Estimates for ideal, clean interfaces

I-42d CuGaS2(110) on R-3c InF3(10-14)
functional: ML-estimated r2SCAN+rVV10
ideal work of separation (W_sep): 1.1 J/m²

P63/mmc Ti(10-10) on Pm-3m LaSn3(110)
functional: ML-estimated r2SCAN+rVV10
ideal work of separation (W_sep): 3.3 J/m²

I4/mmm In(001) on P63/mmc Re(0001)
functional: ML-estimated r2SCAN+rVV10
ideal work of separation (W_sep): 2.7 J/m²

ThP(100) (Fm-3m)/Cu2ZnSnSe4(100) (I-4) interface
functional: ML-estimated r2SCAN+rVV10
remark: this method failed a lab check: work of separation
ideal work of separation (W_sep): 1.4 J/m²